ML estimates for materials that may not exist.

[ML-r2SCAN+U] LiFe3(SeO4)2(OH)6 in C2 (remark: without LO-TO splitting): top zone-centre optical mode = 3662 1/cm
[ML-r2SCAN] La3AlCrSe7 in P21, no. 4 (remark: without LO-TO splitting): top zone-centre optical mode = 383 1/cm
[ML-r2SCAN] ZnPdS2 in P-4m2, no. 115 (remark: without LO-TO splitting): top zone-centre optical mode = 351 1/cm
[ML-r2SCAN] nickel metaphosphate (NiP2O6) in C2/c, no. 15 (remark: without LO-TO splitting): top zone-centre optical mode = 1275 1/cm
[ML-r2SCAN] YCoIn5 in P4/mmm (remark: without LO-TO splitting): top zone-centre optical mode = 200 1/cm
[ML-r2SCAN] Y2ZnO4 in Fd-3m, no. 227 (remark: without LO-TO splitting): top zone-centre optical mode = 583 1/cm
[ML-r2SCAN] PbSn2O6 in P42/mnm, no. 136 (remark: without LO-TO splitting): top zone-centre optical mode = 734 1/cm
[ML-r2SCAN] RuIrO5 in P42/mnm (remark: without LO-TO splitting): top zone-centre optical mode = 764 1/cm
[ML-r2SCAN] NaErSe2 in R-3m, no. 166 (remark: without LO-TO splitting): top zone-centre optical mode = 195 1/cm
[ML-r2SCAN] NaNd2OsO6 in P21/c, no. 14 (remark: without LO-TO splitting): top zone-centre optical mode = 710 1/cm
[ML-r2SCAN] CuLaF5 in C2/c, no. 15 (remark: without LO-TO splitting): top zone-centre optical mode = 542 1/cm
[ML-r2SCAN+U] SrCuFeF7 in P21/c (remark: without LO-TO splitting): top zone-centre optical mode = 588 1/cm